Crystal	Space group	Case	Functional	Electron work function [eV]
trigonal In₂Sn(101̄0) slab	No. 164	-	ML-r2SCAN	4.00
YbNiSb	P-62m	(10-10) surface	ML-r2SCAN	3.62
rhombohedral Ta₃Al₂C₂(011̄8) slab	No. 166	-	ML-r2SCAN	3.92
cubic chromium disulfide(100) slab	No. 205	-	ML-r2SCAN	5.29
Sc4NiIn3	P4/mmm	(102) surface	ML-r2SCAN	3.76
CaPdIn2	Cmcm	(100) surface	ML-r2SCAN	3.94
La3Ni4	R-3	(3-2-12) surface	ML-PBEsol	2.77
CuGa3	R-3m	(12-32) surface	ML-PBEsol	4.31